Estimated by a model fitted to DFT

[ML-estimated r2SCAN+rVV10] Cmcm ZrSi(010) on P63/mcm Zr5Al3C(10-10): work of separation = 3.2 J/m²
[ML-estimated r2SCAN+rVV10] antifluorite Rh2P(110) on a hexagonal Mg(0001) substrate: work of separation = 2.7 J/m²
[ML-estimated r2SCAN+rVV10] body-centered cubic Mo(100) on a hexagonal Cd(10-10) substrate: work of separation = 2.9 J/m²
[ML-estimated r2SCAN+rVV10] tetragonal Mo5Si3(100) on a trirutile-type MgTa2O6(100) substrate (remark: this method failed a lab check: work of separation): work of separation = 1.3 J/m²
[ML-estimated r2SCAN+rVV10] tetragonal Nb3B2(111) on a tetragonal LaOF(101) substrate (remark: this method failed a lab check: work of separation): work of separation = 1.4 J/m²
[ML-estimated r2SCAN+rVV10] MgCu2-type YPt2(111) on a rutile-type IrO2(101) substrate: work of separation = 4.4 J/m²
[ML-estimated r2SCAN+rVV10] I4/m Ti5Te4(100) on Cmcm MgTi2O5(001) (remark: this method failed a lab check: work of separation): work of separation = 0.9 J/m²
[ML-estimated r2SCAN+rVV10] C49 ZrSi2(001) on a trigonal SrZn2P2(0001) substrate (remark: this method failed a lab check: work of separation): work of separation = 1.2 J/m²